Surrogate-model predictions

Task: estimate the ML-estimated r²SCAN+rVV10 result for Ba(110) on SiC(110) (zinc blende structure) (remark: this method failed its lab check).
Answer: interfacial work of separation 2.03 J/m2

Task: estimate the ML-estimated r²SCAN+rVV10 result for C2/m TiO(20-1) on Fm-3m ScSe(100).
Answer: interfacial work of separation 0.91 J/m2

Q: What does ML-estimated r²SCAN+rVV10 give for monoclinic TaTe₂(201̄) deposited on tetragonal TiAl₃(112)?
A: The interfacial work of separation is 0.89 J/m2.

Task: estimate the ML-estimated r²SCAN+rVV10 result for cubic NiAl(110) deposited on orthorhombic CaTi₂O₄(021).
Answer: interfacial work of separation 2.58 J/m2

Q: What does ML-estimated r²SCAN+rVV10 give for Pm-3m SrHg(111) on I4/mmm Mn2Au(001)?
A: The interfacial work of separation is 1.94 J/m2.

Task: estimate the ML-estimated r²SCAN+rVV10 result for rhombohedral Sr₃P₂O₈(0001) deposited on cubic LiBr(100).
Answer: interfacial work of separation 0.33 J/m2

Task: estimate the ML-estimated r²SCAN+rVV10 result for Al(111) on VN(001) (rock salt type) (remark: this method has passed no lab check, and failed one on pairs that react).
Answer: interfacial work of separation 1.44 J/m2

Task: estimate the ML-estimated r²SCAN+rVV10 result for CsCl-type TbZn(111) deposited on tetragonal TiGa₃(101).
Answer: interfacial work of separation 2.93 J/m2

Q: What does ML-estimated r²SCAN+rVV10 give for C15 HfMo₂(100) deposited on hexagonal Sr(0001)?
A: The interfacial work of separation is 2.13 J/m2.

Task: estimate the ML-estimated r²SCAN+rVV10 result for P4/mmm FePd(101) on Pm-3m Ca3PN(110) (remark: this method failed a lab check: work of separation).
Answer: interfacial work of separation 1.34 J/m2

Q: What does ML-estimated r²SCAN+rVV10 give for cubic TiRu(110) deposited on fluorite CaF₂(110) (remark: this method failed a lab check: work of separation)?
A: The interfacial work of separation is 0.94 J/m2.

Task: estimate the ML-estimated r²SCAN+rVV10 result for P4/mbm Mo3B2(100) on I-42d CdSnAs2(100) (remark: this method failed a lab check: work of separation).
Answer: interfacial work of separation 2.25 J/m2

Q: What does ML-estimated r²SCAN+rVV10 give for R-3m RbDyO2(10-14) on I4/mcm Ba3SiO5(112)?
A: The interfacial work of separation is 0.69 J/m2.

Task: estimate the ML-estimated r²SCAN+rVV10 result for monoclinic Sr₂Ru₃O₁₀(100) deposited on cubic RhSi(111).
Answer: interfacial work of separation 2.78 J/m2

Q: What does ML-estimated r²SCAN+rVV10 give for rhombohedral Pd₂₀Te₇(112̄0) deposited on TiSi₂(021) [Cmcm]?
A: The interfacial work of separation is 2.9 J/m2.

Task: estimate the ML-estimated r²SCAN+rVV10 result for hexagonal WC(101̄0) deposited on rocksaline MgMoN₂(0001) (remark: this method failed a lab check: work of separation).
Answer: interfacial work of separation 2.62 J/m2

Q: What does ML-estimated r²SCAN+rVV10 give for Pm-3m CoGa(110) on P21/m Y2S3(10-1) (remark: this method failed a lab check: work of separation)?
A: The interfacial work of separation is 0.89 J/m2.

Q: What does ML-estimated r²SCAN+rVV10 give for Ru(0001) on LiTaO₃(112̄0) (lithium niobate type) (remark: this method failed a lab check: a work of adhesion's change between two substrates)?
A: The interfacial work of separation is 1.6 J/m2.

Task: estimate the ML-estimated r²SCAN+rVV10 result for hexagonal Zr₃Al₃C₅(0001) deposited on hexagonal AgCoO₂(0001) (remark: this method failed a lab check: work of separation).
Answer: interfacial work of separation 2.41 J/m2

Task: estimate the ML-estimated r²SCAN+rVV10 result for D03 LaMg₃(111) deposited on α-GaGeTe(0001) (remark: this method failed a lab check: work of separation).
Answer: interfacial work of separation 0.9 J/m2

Q: What does ML-estimated r²SCAN+rVV10 give for cubic GaAs(110) deposited on rhombohedral YOF(0001)?
A: The interfacial work of separation is 0.24 J/m2.

Q: What does ML-estimated r²SCAN+rVV10 give for tetragonal Mn₃Ga(001) deposited on zinc-blende AlSb(110) (remark: this method failed a lab check: work of separation)?
A: The interfacial work of separation is 1.95 J/m2.

Task: estimate the ML-estimated r²SCAN+rVV10 result for F-43m InAs(111)A on R-3m KNdS2(0001).
Answer: interfacial work of separation 0.31 J/m2

Q: What does ML-estimated r²SCAN+rVV10 give for Pnma Mg2SiO4(100) on R-3m CuRhO2(01-12)?
A: The interfacial work of separation is 1.55 J/m2.

Task: estimate the ML-estimated r²SCAN+rVV10 result for cubic Ar(111) deposited on orthorhombic Ca₃VN₃(010).
Answer: interfacial work of separation 0.16 J/m2

Task: estimate the ML-estimated r²SCAN+rVV10 result for Pnma ZrPtGe(100) on P4/nmm TmOI(001) (remark: this method failed a lab check: work of separation).
Answer: interfacial work of separation 1.15 J/m2

Q: What does ML-estimated r²SCAN+rVV10 give for I4/mmm MoSi2(101) on Pm-3m TiRe(110)?
A: The interfacial work of separation is 5.02 J/m2.

Task: estimate the ML-estimated r²SCAN+rVV10 result for Fm-3m NbN(100) on Fm-3m Li3Sb(110) (remark: this method failed a lab check: work of separation).
Answer: interfacial work of separation 1.23 J/m2

Task: estimate the ML-estimated r²SCAN+rVV10 result for hexagonal SrCuAs(0001) deposited on orthorhombic Ag₃PS₄(010).
Answer: interfacial work of separation 0.87 J/m2

Q: What does ML-estimated r²SCAN+rVV10 give for hexagonal NiSb(0001) deposited on hexagonal La(0001)?
A: The interfacial work of separation is 3.33 J/m2.

Task: estimate the ML-estimated r²SCAN+rVV10 result for tetragonal W₂B(211) deposited on CrB-type NiB(110).
Answer: interfacial work of separation 4.9 J/m2

Q: What does ML-estimated r²SCAN+rVV10 give for cubic ScAl₃(100) deposited on tetragonal AlInAs₂(100) [zincblende (110)] (remark: this method failed a lab check: work of separation)?
A: The interfacial work of separation is 1.36 J/m2.